Estimates, from a fitted model

# ML-estimated band gap [eV]; ML-estimated mean atomic volume [Å³ per atom]; ML-estimated highest phonon frequency [cm^-1]
R-3m CuFe0.99Mn0.01O2: 1.31 11.36 682
monosilane (SiH4): 9.61 13.79 2453
Ho0.99Er0.01H2ClO2: 6.13 11.76 2313
Tm3Ag3Sb2S9: 1.79 22.3 319
Si0.75Ge0.25B3: 2.09 10.39 1025
Ag0.9Na0.1Cd2GaS4: 2.32 23.3 362
Nd2Ge2O5Cr2: 1.20 14.28 601
Te0.74Se0.26: 0.67 31.2 177